{"formula": "Sn2SiS6", "sg": "Ibam", "case": "(010) surface", "xc": "ML-r2SCAN+rVV10", "surface energy per unit area [J/m^2]": 0.2}
{"formula": "Ti8GeSb2(1 1 0)", "sg": "C2/m", "xc": "ML-DFT-r2SCAN", "surface energy per unit area [J/m^2]": 1.5}
{"formula": "Sc3TiN4", "sg": "R-3m", "case": "neutral N vacancy, N-rich", "xc": "ML-DFT-r2SCAN", "E_form [eV]": 3.9}
{"formula": "Bi2Te2Se(0001) with a NbIr(101) overlayer", "xc": "ML-r2SCAN+rVV10 with HSE06 band edges", "remark": "this method failed a lab check", "n-type barrier height [eV]": -0.7}